Estimated by a model fitted to DFT

We ran estimated HSE06 on the N–H complex (N_O–H_i) in tetragonal SrTiO3 (remark: shallow levels aren't counted) and found that its transition level above valence band (+2/0) is 1.5 eV.

When the Ba–Mg complex (Ba_Si–Mg_Si) in β-Si3N4 (space group P63/m, hexagonal) is calculated with estimated HSE06, the binding energy (positive if they attract) (Ba_Si(-2) + Mg_Si(-2) → Ba_Si–Mg_Si(-4)) is -1.64 eV.

When Ni hopping between interstitial positions in β-Ga2O3 (net charge 0) is calculated with estimated r2SCAN, the migration barrier is 0.37 eV.

When the As–La complex (As_O–La_Zr) in ZrSiO4 (space group I41/amd, tetragonal) is calculated with surrogate HSE06 (remark: shallow levels aren't counted), the transition level above valence band (-1/-2) is 3.47 eV.

When the Cl–Na complex (Cl_S–Na_i) in 2H-MoS2 is calculated with ML-HSE06, the binding energy (positive if they attract) (Cl_S(0) + Na_i(+1) + e⁻ → Cl_S–Na_i(0)) is 0.08 eV.

We ran ML-estimated HSE06 on the P–Ni complex (P_Te–Ni_i) in ZnTe (remark: shallow levels aren't counted) and found that its transition level above valence band (0/-1) is 0.89 eV.

When the Y–Zn complex (Y_Hf–Zn_Hf) in zircon-type HfSiO4 is calculated with ML-estimated HSE06, the binding energy (positive if they attract) (between neutral defects) is 0.69 eV.

We ran ML-predicted HSE06 on Zn on Ga's site next to interstitial Na in zinc-blende GaAs (space group F-43m) and found that its binding energy (positive if they attract) (Fermi level at mid-gap) is 0.4 eV.

When the B–Mn complex (B_Al–Mn_Al) in AlN is calculated with estimated HSE06, the binding energy (positive if they attract) (B_Al(0) + Mn_Al(-1) → B_Al–Mn_Al(-1)) is 0.2 eV.

When the Sr–F complex (Sr_Si–F_i) in 4H-SiC is calculated with surrogate HSE06 (remark: shallow levels aren't counted), the transition level above valence band (+2/+1) is 0.1 eV.

When the Zr–Co complex (Zr_Ce–Co_i) in ceria (CeO2) is calculated with estimated HSE06 (remark: shallow levels aren't counted), the transition level above valence band (+2/+1) is 2.36 eV.

When the Fe–Se complex (Fe_Ga–Se_N) in GaN is calculated with surrogate HSE06 (remark: shallow levels aren't counted), the transition level above valence band (+1/0) is 1.95 eV.

When the Ge–Mn complex (Ge_Hf–Mn_Zr) in ordered Hf0.5Zr0.5O2 (space group Pc, monoclinic) (an ordered alloy) is calculated with ML-predicted HSE06, the binding energy (positive if they attract) (Ge_Hf(0) + Mn_Zr(0) → Ge_Hf–Mn_Zr(0)) is 0.2 eV.

When the Be–N complex (Be_O–N_O) in bromellite (BeO) is calculated with estimated HSE06 (remark: shallow levels aren't counted), the transition level above valence band (-3/-4) is 8.31 eV.

We ran ML-predicted HSE06 on the Cl–Si complex (Cl_N–Si_B) in BN (space group F-43m, cubic) (remark: shallow levels aren't counted) and found that its transition level above valence band (0/-1) is 5.56 eV.

We ran ML-predicted HSE06 on the In–P complex (In_O–P_O) in bixbyite In2O3 and found that its binding energy (positive if they attract) (Fermi level at the conduction band's bottom) is 1.06 eV.